Estimates, from a fitted model

Columns: ML-estimated lattice thermal conductivity [W m⁻¹ K⁻¹]; ML-estimated enthalpy of formation from the elements [eV/atom]; ML-estimated atomic volume Ω [Å³/atom]
MgAg$_2$GeSe$_4$ 0.390, -0.54, 25.2
nickel nitride (NiN$_3$) 19.2, 0.50, 10.43
osmium chromium arsenide (Os$_{0.59}$Cr$_{0.41}$As$_2$) 6.0, -0.24, 16.75
VNiSb6 1.82, -0.13, 22.7
GaSiTe$_3$ 1.46, -0.30, 29.6
calcium cobalt iron arsenide (CaCo$_{1.496}$Fe$_{0.374}$As$_2$) 3.89, -0.63, 16.66
barium gallium telluride (BaGa$_2$Te$_2$) 1.04, -0.95, 30.8
Ag0.87InZn0.13Se2 0.447, -0.48, 26.4